Ba$_2$Zr$_4$Si$_4$NiGe$_7$ in P$\bar{4}$m2
functional: ML-DFT (r2SCAN)
solar absorptivity of the opaque material: 46 %

MgFeO(TaO$_4$) in Cc
functional: ML-r2SCAN+U and HSE06
largest effective e$_{31}$ of a substrate-clamped film: 1.5 C/m²

Ba$_3$BiGaO$_6$ in P2$_1$/c
functional: ML-DFT (r2SCAN)
density of states effective mass for electrons: 1.8 mₑ

glassy silicon-tellurium-selenium (6 at.% Si, 56 at.% Te and 38 at.% Se)
functional: ML-r2SCAN+rVV10
remark: a learned potential made the glass
average bond length d$_{avg}$: 2.61 Å